Surrogate-model predictions for materials that may not exist.

Task: estimate the ML-r2SCAN+rVV10 result for Si-terminated La2SiO5(010) with a Zr(0001) overlayer (remark: this method failed a lab check).
Answer: work of interfacial separation per unit area 1.6 J/m2

Q: What does ML-r²SCAN give for CdSe(0001) covered by ScGa?
A: The specific interface energy γi is -1.3 J/m2.

Task: estimate the ML-r2SCAN+rVV10 result for amorphous Te13Sn18S69 (remark: a learned potential made the glass).
Answer: density (d) 3.5 g/cm^3

Task: estimate the ML-r²SCAN result for LaMgAu4W2 (R-3m, No. 166).
Answer: incompressibility 124 GPa

Q: What does ML-RPBE give for a (111)-oriented CrZn2Ga surface (P4/mmm, No. 123)?
A: The RPBE adsorption energy of H is -0.1 eV.

Q: What does ML-DD-RSH-CAM give for H_i in Sc6WO12 (R-3, No. 148) (remark: further charges may be stable)?
A: The charge-state transition level (0/-) referenced to the VBM is 5.1 eV.

Task: estimate the ML-r2SCAN with HSE06 band edges result for Li_Mg in MgSn(BO3)2 (R-3, No. 148) (growth conditions most conducive to defect formation) (remark: further charges may be stable).
Answer: defect formation energy with EF halfway between the VBM and CBM 0.6 eV

Q: What does ML-r²SCAN give for amorphous Sc47Al28As25 oxide (remark: a learned potential made the glass)?
A: The ΔEf is -3.0 eV/atom.

Q: What does ML-r²SCAN give for CaNi6Zn4 (P-6m2)?
A: The predicted band-gap energy is 0.0 eV.

Q: What does ML-r²SCAN give for Ba2MgCo2Sn2(PO4)4 (P1)?
A: The CBM effective mass is 17 mₑ.

Task: estimate the ML-RPBE result for a (001)-oriented La8Co2S surface (C2/m, No. 12).
Answer: RPBE adsorption energy of N -2.0 eV

Task: estimate the ML-HSE06+SOC result for the interface of InxGa1−xAs (x = 0.4375) with InAs0.1875P0.625Sb0.1875, strained to InP (001) (remark: this method failed a lab check).
Answer: valence band offset Ev(In0.4375Ga0.5625As) − Ev(InAs0.1875P0.625Sb0.1875) -0.1 eV

Task: estimate the ML-r²SCAN result for Al as a dilute alloying solute in Pa (Im-3m, No. 229).
Answer: solution enthalpy referenced to the pure solute element -0.4 eV

Task: estimate the ML-HSE result for a (010)-oriented K7Mo3O13 surface (Cmc21, No. 36) (from the bulk band edges).
Answer: IP 5.7 eV

Task: estimate the ML-r2SCAN+rVV10 with HSE06 band edges result for Ir(001) on SrO-ended SrTiO3(001) (cubic perovskite structure).
Answer: n-type Schottky barrier 1.0 eV

Q: What does ML-r²SCAN give for Hf2Zr2N3 (I-4c2, No. 120)?
A: The ΔHf is -1.7 eV/atom.